Surrogate-model predictions

When orthorhombic MoGe2 (001) on t-ZrO2 (101) is calculated with ML-estimated r2SCAN+rVV10 (remark: this method failed a lab check: work of separation), the work of separation is 1.8 J/m².
We ran ML-estimated r2SCAN+rVV10 on MgCu2-type ZrW2 (100) on orthorhombic Sb2S3 (100) (remark: this method failed a lab check: work of separation) and found that its work of separation is 3.5 J/m².
We ran ML-estimated r2SCAN+rVV10 on hexagonal Zr (0001) on high-temperature BaSiO3 (001) (remark: this method failed a lab check: work of separation) and found that its work of separation is 1.3 J/m².
We ran ML-estimated r2SCAN+rVV10 on Pnma ZrPtGe(001) on I4/mmm Pt2Si(101) and found that its work of separation is 3.4 J/m².
When orthorhombic ZrPtGe (100) on tetragonal FePt (001) is calculated with ML-estimated r2SCAN+rVV10, the work of separation is 4.7 J/m².
We ran ML-estimated r2SCAN+rVV10 on α-Ti3SiC2 (0001) on cubic LaRu2 (110) and found that its work of separation is 5 J/m².
When Pnma Ru2Si(010) on Pnma Cr3C2(001) is calculated with ML-estimated r2SCAN+rVV10, the work of separation is 5 J/m².
We ran ML-estimated r2SCAN+rVV10 on hexagonal Re (10-11) on rhombohedral CaCN2 (01-12) (remark: this method failed a lab check: work of separation) and found that its work of separation is 1.2 J/m².